Predictions of a model fitted to DFT.

1. orthorhombic La3P2 [Pnma, No. 62]: ML-r2SCAN formation energy from the elements -1.43 eV/atom